Estimates, from a fitted model

Columns: ML-estimated band-gap energy [eV]; ML-estimated melting point [K]
Ba3Gd2(AsS4)4 2.57, 1142
Ni11P6O26 4.77, 1719
Mg2.7Cd0.3B2O6 5.67, 1616
KAgSe2 (I-42d) 1.41, 789
As0.71P0.29 0.22, 822
FeCu2Si0.9As0.1S4 2.01, 1294
Rb2SBr6 2.06, 800
K4(SiSe5)3 2.25, 780
Rb3Cu2Br7 1.60, 671
ZnCrO4 (P21/c, #14) 2.28, 1060
Cd4Ga5AgTeSe14 1.84, 1105
K3Nb2PSe11 1.58, 933
SiAsSe0.95S0.05 1.68, 910
GaN0.76As0.24 1.67, 1796
CdH4C3SN2.82P0.18Cl 3.90, 540
LiSrFeF6 4.19, 1064
Ge4FeP4 0.94, 1105
Bi2Te0.12Se2.88 0.41, 970
Ga0.4Sb1.6Se0.3 0.57, 819
Cs2RbZnBr6 (Fm-3m, #225) 4.27, 777
V0.15Te3.85O7 2.86, 995
Sc3BMoO9 3.59, 1739
CsP (Pm-3m) 1.28, 916
Hg3PS4Cl 2.64, 797